Estimates, from a fitted model

# ML-estimated melting point [K]; ML-estimated thermal conductivity [W/m·K]
ScCr2: 1735 23
KTe₅Tb₂Ag₃: 1234 0.62
Gd₀.₉₇Cr₀.₀₃S₁.₀₀₇O₀.₀₁₅: 2485 12
ErOs2: 2689 11
F3OP (Pna21): 299 1.6
ZrGeO₃: 1402 5.2
Zn₄P₆SN₁₂: 1608 11
Y₁₂TiO₂₀: 2441 5.2
NI₃ (P6₃): 309 1.1
CaGa₂Ge₂O₈: 1671 2.9
NaPIBr₃: 457 0.52
I₂O₇: 465 5.6
NaZr₁₄As₈P: 2214 5.5
RbLi₃I₂Br₂: 755 0.68
Na₂V₂Re₂O₁₃: 930 2.2
Cs₂Ni: 526 2.0
Pr₂PCl₃ (Ibam): 1298 1.1
SrSb: 1483 1.8
Sc₂Sb₃CSe₃Cl₅: 731 1.0
AsRu2Os: 1790 11
Cr₁.₀₂Fe₁.₀₂Se₃: 1269 2.9
K₂TiH₆ (P4₂/mnm): 891 3.4
C₁₄H₁₆CuCl₁₂Cs₂O₂: 464 1.6
Sn₇Mn₃ (Im3̄m): 871 10
Ce₅Mg₂₄ (I4̄3m): 995 13
Sn₃I: 582 11
RbCu₂Br₃: 608 0.38
Na8SnO6: 1362 4.0
Na₂PO₃F: 1178 1.9
CuBiTeO6: 1246 3.3
CF₃ (Pnma): 156 2.5
KSr(NH₂)₃: 670 2.3